1. Mg2In2S5 (2L): ML-r2SCAN+rVV10 (remark: this method failed a lab check) energy per unit area required to separate the layers 0.325 J m⁻²
2. interface of ZnSe0.3125Te0.6875 with In0.25Ga0.75As0.5625Sb0.4375, pseudomorphic on AlAs(001): ML-HSE06 + SOC (remark: this method failed a lab check) CBM of In0.25Ga0.75As0.5625Sb0.4375 relative to ZnSe0.3125Te0.6875 -0.55 eV
3. amorphous In38Sn31W31 oxide: ML-r2SCAN+rVV10 (remark: a learned potential made the glass) ΔE_f -1.95 eV/atom
4. LiHf2H5C4O6 in #9: ML-HSE06 predicted electronic band gap 4.97 eV
5. LiRe2Zn in #135: ML-GGA-PBEsol predicted electronic band gap 0.00 eV
6. NbO6Rb3Sr2 in #2: ML-r2SCAN+U predicted electronic band gap 3.55 eV
7. Rh (001) coating on AlN (11−20): ML-r2SCAN+rVV10 with HSE06 band edges E_c − E_F at the interface 3.32 eV
8. NiZn2 in #63: ML-r²SCAN plasma frequency 6.22 eV
9. BaLi4S8Si2Sr in #16: ML-r²SCAN ε_∞ (r2SCAN) 4.25
10. CaZnO2 in Pna21, interstitial Ca: ML-DD-RSH-CAM (remark: further charges may be stable) (+1/0) charge transition level above the VBM 5.36 eV
11. As7In8P in #216, Mg_In center: ML-r2SCAN with HSE06 band edges (remark: further charges may be stable) (0/-1) charge transition level above the VBM 0.03 eV
12. PrHoTe2 in R3m, (11-23) surface: an ML model of the study of adsorption in HSE06 (starting from r2SCAN's structures) HSE06-calculated sulfur adsorption energy ΔE_S -2.71 eV
13. GeNiY in #186: ML-r2SCAN, quasi-harmonic to first order r2SCAN-calculated average linear thermal expansivity at room temperature 12.2 ppm/°C
14. Mg2NiO6W in #14, Ni–Mg antisite pair, charge: 0: ML-r2SCAN+U antisite pair formation energy (nearby sites) 0.47 eV
15. BNi5RuSn2Y(0001) slab in #187: ML-r²SCAN work function Φ 3.96 eV
16. BaAg5 (11-21) (P6/mmm)/ScNbO4 (010) (P2/c) Schottky contact: ML-r2SCAN+rVV10 with HSE06 band edges (remark: this method failed a lab check) E_c − E_F at the interface 0.79 eV
17. melt-quenched amorphous Na0.41Sn0.41Hf0.18Ox: ML-r2SCAN+rVV10 (remark: a learned potential made the glass) volumetric mass density 5.86 g/cm³
18. Na3O3SV in #161: ML-HSE06 electronic dielectric constant 2.96
19. BiKZr in #139: ML-r2SCAN+rVV10 enthalpy of formation -0.45 eV/atom
20. AgBr6Fr2La in #4: ML-r2SCAN+rVV10 enthalpy of formation -1.84 eV/atom
21. Ac2MnO6Zn in #12: ML-HSE06, on the structure from r2SCAN+U electronic dielectric constant 5.21
22. SrSnTeS in P-1, interstitial H: an ML model of the study of a defect (r2SCAN, against HSE06's band edges) (remark: further charges may be stable) mid-gap defect formation energy in the most favourable chemical-potential limit 1.43 eV
23. Y2ZrPd3Pt3 in Amm2, (122) surface: ML-r2SCAN+rVV10 surface energy γ 1.81 J m⁻²
24. melt-quenched amorphous zirconium bismuth hafnium oxynitride (Zr0.5Bi0.33Hf0.17O0.77N0.71): ML-r²SCAN (remark: a learned potential made the glass) zero-frequency dielectric constant 29.2